# Neural-network predictions for real and hypothetical materials

PdCu$_{3}$/4H-SiC(0001) Schottky contact
functional: ML-r2SCAN
specific interfacial energy: 1.32 J m-2

Yb$_{3}$Si$_{5}$/Ga$_{2}$AsP(110) Schottky contact
functional: ML-r2SCAN
specific interfacial energy: 0.01 J m-2

Sn/AlAs(110) Schottky contact
functional: ML-r2SCAN
specific interfacial energy: 0.64 J m-2

Yb$_{3}$Si$_{5}$/CdTe(001) Schottky contact
functional: ML-r2SCAN
specific interfacial energy: 0.14 J m-2

TaV2 on Ge(001)
functional: ML-r2SCAN
specific interfacial energy: 0.37 J m-2

ScRh$_{3}$/AlSb(001) Schottky contact
functional: ML-r2SCAN
specific interfacial energy: -0.30 J m-2

YS/ZnTe(110) Schottky contact
functional: ML-r2SCAN
specific interfacial energy: -0.05 J m-2

CaAu$_{5}$/GaSb(110) Schottky contact
functional: ML-r2SCAN
specific interfacial energy: 0.12 J m-2

CaAl$_{2}$/AlN(0001) Schottky contact
functional: ML-r2SCAN
specific interfacial energy: 1.61 J m-2

CuAl2 on diamond(111)
functional: ML-r2SCAN
specific interfacial energy: 2.86 J m-2

TiS/BAs(110) Schottky contact
functional: ML-r2SCAN
specific interfacial energy: 1.15 J m-2

TiIr/BP(110) Schottky contact
functional: ML-r2SCAN
specific interfacial energy: 1.14 J m-2